Surrogate-model predictions

1. Fd-3m LiZn(110) on R-3m LiPb(11-20): estimated r2SCAN+rVV10 work of separation 1.39 J/m^2
2. F-43m NiMnSb(110) on Pm-3m thallium bromide (110): estimated r2SCAN+rVV10 (remark: this method failed a lab check: work of separation) work of separation 0.94 J/m^2
3. Pnna bismuth tantalate (010) on I41/amd titanium dioxide (101): estimated r2SCAN+rVV10 work of separation 0.34 J/m^2
4. Pnma palladium monosilicide (011) on P-6m2 molybdenum monocarbide (11-20): estimated r2SCAN+rVV10 work of separation 3.01 J/m^2